These calculated values have been blurred a little, so none is exact

approximate HSE06 predicts that the complex formed by Cd substituting for Ga and a N vacancy in hexagonal GaN has an Eb (Cd_Ga× + V_N•• -> (Cd_Ga-V_N)••, positive means attraction) of 1.99 eV.

approximate HSE06 predicts that the complex formed by S substituting for O and Zn substituting for Ga in β-Ga₂O₃ (remark: S_O–Zn_Ga(+5) can rearrange into a lower defect; S_O–Zn_Ga(+5) has rearranged away from the named sites; S_O–Zn_Ga(+5) may not be converged; the host may rearrange around S_O–Zn_Ga(+5); S_O(+4) may not be converged; the host may rearrange around S_O(+4)) has an Eb (Fermi level at the host's own trapped hole's level, positive means attraction) of 3.08 eV.

approximate HSE06 gives the complex formed by Ba substituting for Hf and S substituting for O in monoclinic HfO₂ (P2₁/c, monoclinic) an Eb (Ba_Hf′′ + S_O•• -> (Ba_Hf-S_O)×, positive means attraction) of 2.11 eV.

approximate HSE06 gives the complex formed by Mg substituting for Si and Mg substituting for Si in 4H-SiC (remark: Mg_Si–Mg_Si can rearrange into a lower defect) an Eb (Mg_Si′ + Mg_Si′ -> (Mg_Si-Mg_Si)′′, positive means attraction) of 0.13 eV.

approximate HSE06 gives the complex formed by a substitutional Sb atom and interstitial H in diamond cubic Si an Eb (neutral defects, positive means attraction) of 1.5 eV.

approximate HSE06 predicts that the complex formed by Al substituting for Zn and F substituting for O in indium gallium zinc oxide (InGaZnO₄) (P2/m, monoclinic) (chemically ordered alloy) has an Eb (Al_Zn• + F_O• -> (Al_Zn-F_O)••, positive means attraction) of -0.53 eV.

approximate HSE06 predicts that the complex formed by Al substituting for Si and interstitial Li in low quartz (SiO₂) has an Eb (Al_Si′ + Liᵢ• -> (Al_Si-Liᵢ)×, positive means attraction) of 1.52 eV.

approximate HSE06 predicts that the complex formed by N substituting for O and an O vacancy in bixbyite In₂O₃ (Ia3̄, cubic) has an Eb (N_O′ + V_O•• -> (N_O-V_O)•, positive means attraction) of 1.34 eV.

approximate HSE06 predicts that the complex formed by O substituting for As and Si substituting for As in zinc-blende GaAs has an Eb (O_As• + Si_As′ -> (O_As-Si_As)×, positive means attraction) of 0.25 eV.

approximate HSE06 gives C on B's site next to S on N's site in BN (F-43m) (remark: C_B–S_N can rearrange into a lower defect) an Eb (C_B• + S_N• -> (C_B-S_N)••, positive means attraction) of -0.93 eV.

approximate HSE06 predicts that the complex formed by Ga substituting for Al and Ga substituting for Al in wurtzite AlN (P6₃mc, hexagonal) has an Eb (neutral defects, positive means attraction) of 0.29 eV.

approximate HSE06 predicts that the complex formed by a substitutional B atom and a substitutional In atom in diamond-cubic Ge has an Eb (neutral defects, positive means attraction) of -0.63 eV.